Approximate values from a learned model for materials that may not exist (not calculations).

When Y16Ag7Rh in C2/m is calculated with ML-r²SCAN, the bulk elastic modulus is 56 GPa.
We ran ML-RPBE on the (101) face of Ag₂Al₂Te₃S in C2, monoclinic and found that its adsorption energy of OH calculated with the RPBE functional is -0.25 eV.
When As_{Se} in Ca₃SnSe₄ in P2/c, monoclinic is calculated with an ML model of the study of a defect (r²SCAN, against HSE06's band edges, with one trapped carrier's self-interaction removed) (remark: further charges may be stable), the defect formation enthalpy at mid-gap EF under the growth conditions most favourable to the defect is 0.50 eV.
We ran ML-r²SCAN on Sc₄Pd₇Ge₆ in Im3̄m, cubic (remark: without LO-TO splitting) and found that its ω_max(Γ) is 253 cm-1.